sodium fluoride (001) with a sodium(110) overlayer by ML-r2SCAN+rVV10 with HSE06 band edges -> E_c − E_F at the interface 1.9 eV
strontium fluoride (110) with a cadmium(0001) overlayer by ML-r2SCAN+rVV10 with HSE06 band edges -> E_c − E_F at the interface 3.7 eV
sodium oxide (111) with a rhenium(0001) overlayer by ML-r2SCAN+rVV10 with HSE06 band edges -> E_c − E_F at the interface 2.6 eV
anatase-type titanium dioxide (001) with a lanthanum(111) overlayer by ML-r2SCAN+rVV10 with HSE06 band edges -> E_c − E_F at the interface 0.0 eV
sodium tantalate (001) with a vanadium(110) overlayer by ML-r2SCAN+rVV10 with HSE06 band edges -> E_c − E_F at the interface 0.0 eV
Fe(110) on Y2SiO5(001) (X2 oxyorthosilicate structure) by ML-r2SCAN+rVV10 with HSE06 band edges -> E_c − E_F at the interface 2.9 eV
Ti(0001) on ZrSiO4(100) (zircon structure) by ML-r2SCAN+rVV10 with HSE06 band edges -> E_c − E_F at the interface 1.6 eV
Tl(0001) on Zr-ended CaZrO3(010) (orthorhombic perovskite structure) by ML-r2SCAN+rVV10 with HSE06 band edges -> E_c − E_F at the interface 2.0 eV
Pt(001) on Ca-ended CaZrO3(010) (orthorhombic perovskite structure) by ML-r2SCAN+rVV10 with HSE06 band edges -> E_c − E_F at the interface 2.5 eV
BaO-terminated barium stannate (001) with a cobalt aluminide (110) overlayer by ML-r2SCAN+rVV10 with HSE06 band edges -> E_c − E_F at the interface -0.4 eV
Hf(0001) on PbWO4(001) (scheelite structure) by ML-r2SCAN+rVV10 with HSE06 band edges -> E_c − E_F at the interface 1.1 eV
Re(0001) on ZnF2(110) (rutile structure) by ML-r2SCAN+rVV10 with HSE06 band edges -> E_c − E_F at the interface 1.8 eV
quartz-type silica(0001) with a titanium(0001) overlayer by ML-r2SCAN+rVV10 with HSE06 band edges -> E_c − E_F at the interface 2.1 eV
lanthanum phosphate (001) with an aluminum(001) overlayer by ML-r2SCAN+rVV10 with HSE06 band edges -> E_c − E_F at the interface 2.6 eV
lead(II) oxide (001) with a cobalt aluminide (110) overlayer by ML-r2SCAN+rVV10 with HSE06 band edges -> E_c − E_F at the interface 0.8 eV
Au(001) on YVO4(110) (zircon structure) by ML-r2SCAN+rVV10 with HSE06 band edges -> E_c − E_F at the interface 0.6 eV
lanthanum oxybromide (001) with a nickel(001) overlayer by ML-r2SCAN+rVV10 with HSE06 band edges -> E_c − E_F at the interface 1.4 eV
Tl(0001) on Mg2SiO4(100) (olivine structure) by ML-r2SCAN+rVV10 with HSE06 band edges -> E_c − E_F at the interface 3.2 eV
tin dioxide (110) with a niobium(110) overlayer by ML-r2SCAN+rVV10 with HSE06 band edges -> E_c − E_F at the interface -0.5 eV
Cu(001) on CaZrO3(001) (orthorhombic perovskite structure) by ML-r2SCAN+rVV10 with HSE06 band edges -> E_c − E_F at the interface 1.8 eV
Re(0001) on Li3PO4(010) (lithiophosphate structure) by ML-r2SCAN+rVV10 with HSE06 band edges -> E_c − E_F at the interface 4.1 eV
Sr-terminated strontium hafnate (010) with a nickel monoaluminide (110) overlayer by ML-r2SCAN+rVV10 with HSE06 band edges -> E_c − E_F at the interface 2.1 eV
Cu(001) on Y2Si2O7(110) (thortveitite structure) by ML-r2SCAN+rVV10 with HSE06 band edges -> E_c − E_F at the interface 2.4 eV
lithium gallate (010) with a molybdenum(110) overlayer by ML-r2SCAN+rVV10 with HSE06 band edges -> E_c − E_F at the interface 1.0 eV